Output of a DFT surrogate:

With ML-r2SCAN, we obtain for Ta2CSn2 in #164 a ρ of 10.8 g/cc.
Calculations on C6BiF15 in #148 with ML-r2SCAN+rVV10 yield a ρ of 3.20 g/cc.
With ML-r2SCAN, we obtain for AcNpO2 in P-3m1 a ρ of 10.8 g/cc.
Calculations on Mn3Zn2O8 in #212 with ML-r2SCAN+U yield a ρ of 5.19 g/cc.
Calculations on HfPb2Si2O8 in #100 with ML-r2SCAN yield a ρ of 7.07 g/cc.
With ML-r2SCAN+rVV10, we obtain for GeAsSe3 in C2 a ρ of 4.66 g/cc.
With ML-r2SCAN, we obtain for TaScMg2O6 in #146 a ρ of 5.67 g/cc.
Calculations on Sr5Ni2Cu in I4/m with ML-r2SCAN yield a ρ of 4.01 g/cc.